Surrogate-model predictions

| Formula | Symmetry | System | Method | Remark | Result |
|---|---|---|---|---|---|
| monoclinic HfO2 | P21/c | Co interstitial as a nearest neighbour of substitutional C on the O site | estimated HSE06 | shallow levels aren't counted | position of the +8/+6 level above the VBM 1.55 eV |
| alpha-GaN | - | complex of carbon at a gallium site and tellurium at a nitrogen site | surrogate HSE06 | shallow levels aren't counted | position of the +1/0 level above the VBM 3.07 eV |
| alpha-quartz SiO2 | P3221 | nearest-neighbor pair of scandium replacing a silicon atom and sulfur in place of one oxygen atom | ML-estimated HSE06 | shallow levels aren't counted | +2/+1 thermodynamic level (from VBM) 1.4 eV |
| cubic Y2O3 | Ia-3 | complex of zinc substituting for yttrium and an extra, interstitial beryllium atom | ML-HSE06 | shallow levels aren't counted | ε(+2/+1) − E_V 0.42 eV |
| sinoite (Si2N2O) | - | Al_Si substitutional defect paired with substitutional Sc on the Si site at nearest-neighbour distance | surrogate HSE06 | shallow levels aren't counted | -1/-2 level relative to the VBM 2.08 eV |
| monoclinic ZrO2 | P21/c | Re on Zr's site next to Si on Zr's site | ML-estimated HSE06 | shallow levels aren't counted | transition level above valence band (+1/0) 3.84 eV |
| antiferrodistortive SrTiO3 | - | nearest-neighbor pair of Hf in place of one Ti atom and a Fe atom occupying a Ti site | ML-predicted HSE06 | shallow levels aren't counted | location of ε(+2/+1) above the valence band edge 0.43 eV |
| α-Al2O3 | R-3c | Sn occupying one Al site directly beside the Ge-on-Al substitution | estimated HSE06 | shallow levels aren't counted | thermodynamic +2/0 level above the valence band 4.99 eV |
| silicon-I | - | substitutional tin atom neighboring an interstitial vanadium atom | estimated HSE06 | shallow levels aren't counted | (+1/0) charge transition level above the VBM 1.02 eV |
| wurtzite AlN | - | complex of As at a N site and a Mo atom occupying an Al site | surrogate HSE06 | shallow levels aren't counted | location of ε(+1/0) above the valence band edge 3.4 eV |
| cubic CaF2 | - | complex of Si in place of one Ca atom and a vacancy on the Ca site | ML-predicted HSE06 | shallow levels aren't counted | (-2/-4) level measured from the valence band maximum 9.18 eV |
| HfSiO4 | I41/amd | Cd_Hf-N_i complex | ML-predicted HSE06 | shallow levels aren't counted | thermodynamic -2/-3 level above the valence band 4.27 eV |